Neural-network predictions for real and hypothetical materials (not first-principles results)

Crystal	Symmetry	Method	Sunlight absorbed by an opaque piece [%]
CaRh3Te6	P-31m	ML-r2SCAN	52.4
AgFe3B2	P6/mmm	ML-r2SCAN	41.6
Ca12Ag6PtAu	Pm	ML-r2SCAN	29.2
Mg3Rh4Cd	R-3m	ML-r2SCAN	32.8
Y3Zr2Be3	Immm	ML-r2SCAN	42.9
CrRh2Pt	I-4m2	ML-r2SCAN	27.5
Y2Ga2Co12PdRu2	P4/mbm	ML-r2SCAN	37.1
Sr3Ca3Ga8Ni4Sn2Pd4	P-1	ML-r2SCAN	39.0
Ta2Ni9Ir	Cm	ML-r2SCAN	37.0
GeCrSe4	P4/mmm	ML-r2SCAN+rVV10	61.4
Y4I5F	C2/m	ML-r2SCAN+rVV10	68.1
Sr5P9Pt2Rh9	C2/m	ML-r2SCAN	47.0